# Values estimated by a neural network (not simulated directly)

P42/mnm MgTa2O6(100) on C2/m BaBiO3(111) by ML-r2SCAN+rVV10 (remark: this method failed a lab check) => work of separation 1.59 J/m²
Pm-3m TiIr3(100) on P-4m2 InGaSb2(100) [zincblende (110)], fit 2 by ML-r2SCAN+rVV10 (remark: this method failed a lab check) => work of separation 2.99 J/m²
Fm-3m Al(111) on I-42d CuInTe2(001), fit 2 by ML-r2SCAN+rVV10 (remark: this method failed a lab check) => work of separation 0.99 J/m²
trigonal CaSb2O6(10-11) deposited on rhombohedral TlErS2(0001) by ML-r2SCAN+rVV10 (remark: this method failed a lab check) => work of separation 0.40 J/m²
rock-salt LiF(100) deposited on cubic YP(100) by ML-r2SCAN+rVV10 (remark: this method failed a lab check) => work of separation 0.42 J/m²
P42/nmc Zn3P2(100) on Fm-3m Cu(111), fit 4 by ML-r2SCAN+rVV10 (remark: this method failed a lab check) => work of separation 1.97 J/m²
P63/mmc Hf(0001) on Ibam SiSe2(010) by ML-r2SCAN+rVV10 (remark: this method failed a lab check) => work of separation 2.36 J/m²
B2 YAg(111) deposited on trigonal ZrS2(0001) by ML-r2SCAN+rVV10 (remark: this method failed a lab check) => work of separation 2.08 J/m²
tetragonal Mo5Ge3(100) deposited on rock-salt ErAs(100) by ML-r2SCAN+rVV10 (remark: this method failed a lab check) => work of separation 1.82 J/m²
Im-3m Na(100) on Pm-3m SrTiO3(110) by ML-r2SCAN+rVV10 (remark: this method failed a lab check) => work of separation 0.88 J/m²
trigonal ZrTe2(0001) deposited on monoclinic ZrS3(001) by ML-r2SCAN+rVV10 (remark: this method failed a lab check) => work of separation 0.27 J/m²
tetragonal BaO2(001) deposited on rhombohedral Sb2S3(0001) by ML-r2SCAN+rVV10 (remark: this method failed a lab check) => work of separation 0.32 J/m²